Surrogate-model predictions

Task: estimate the ML-predicted DFT-HSE06 result for the Ca–vacancy pair moving on the Si sublattice in hexagonal SiC (carborundum) (P63mc) (4H, q = +2).
Answer: migration barrier 4.91 eV

Q: What does surrogate DFT-r2SCAN give for Re interstitial migration in cubic In2O3 (diindium trioxide) (Ia-3) (bixbyite, q = +2)?
A: The migration barrier is 1.67 eV.

Task: estimate the ML-DFT-HSE06 result for F on O's site next to interstitial K in rutile GeO2 (P42/mnm) (remark: shallow levels aren't counted).
Answer: trap level Et − Ev (2+/0) 3.64 eV

Q: What does estimated DFT-HSE06 give for a defect pair of a Ca atom occupying a Ga lattice site and a W atom occupying a Ga lattice site in zinc-blende gallium monoarsenide (F-43m)?
A: The pair binding energy (Ca_Ga^{-} + W_Ga^{0} -> (Ca_Ga-W_Ga)^{-}, energy released on pairing) is 0.13 eV.